Crystal & Space group & Case & Functional & Remark & Result \\
\hline
Ge2AsPCl2 & P21 & - & ML-PBE0 & - & estimated bandgap 2.94 eV \\
RhGa/InAlAs$_{2}$(001) Schottky junction & - & - & ML-r2SCAN with HSE06 band edges & this method failed a lab check & electron injection barrier 0.61 eV \\
BaCu$_{2}$Ga & R$\bar{3}$m & - & ML-r2SCAN & - & heat of formation -0.24 eV per atom \\
CaZr$_{4}$(PO$_{4}$)$_{6}$ & Pc & lithium incorporated on the calcium sublattice & ML-DD-RSH-CAM & further charges may be stable & (+/0) donor level above the valence band 1.56 eV \\
a-LaTaO$_{4}$–1L WSe$_{2}$ interface & - & - & ML-r2SCAN with hybrid band edges & a learned potential made the glass; this method failed a lab check & CBO (LaTaO$_{4}$ relative to WSe$_{2}$) 1.92 eV \\
Mg$_{14}$CoSn & P$\bar{6}$m2 & - & ML-r2SCAN & - & estimated bandgap 0.00 eV \\
CaMoO$_{4}$ & I4$_{1}$/amd & - & ML-r2SCAN & - & static dielectric constant ε$_{0}$ 8.0 \\
VSe$_{2}$/1L PdSe$_{2}$ contact & - & - & ML-r2SCAN+rVV10 & - & work of adhesion W$_{adh}$ for rigid separation 0.29 J/m^2 \\
FeNi$_{3}$(110) [Pm$\bar{3}$m] on an AgCoO$_{2}$(0001) [P6$_{3}$/mmc] substrate & - & - & ML-r2SCAN+rVV10 & this method failed a lab check & work of separation (WoS) 2.92 J/m^2 \\
Ac$_{3}$Al$_{2}$RhO$_{9}$ & P$\bar{3}$m1 & - & ML-HSE06 & - & estimated bandgap 3.69 eV \\
Bi15V16SbO64 & I-4m2 & (001) surface & ML-r2SCAN & - & surface formation energy 0.51 J/m^2 \\
InTi$_{5}$S$_{8}$ & C2/m & - & ML-r2SCAN & - & modulus of rigidity 39.1 GPa \\
Sn8SeSO6 & Pm, monoclinic & - & ML-r2SCAN+rVV10 & - & hole mass 0.81 m_0 \\
AgMgInSe$_{3}$ & C222 & temperature: 300 & ML-r2SCAN+rVV10 & - & average lattice thermal conductivity κ$_{L}$ at 300 K without isotope scattering (Boltzmann transport equation, r2SCAN) 0.95 W m⁻¹ K⁻¹ \\
CoV/a-Al$_{2}$O$_{3}$ stack & - & - & ML-r2SCAN & a learned potential made the glass & work of adhesion W$_{ad}$ for rigid separation 2.25 J/m^2 \\
SrCdSn$_{2}$S$_{6}$ & R3 & - & ML-r2SCAN & - & electronic contribution to the dielectric constant from r2SCAN 6.93 \\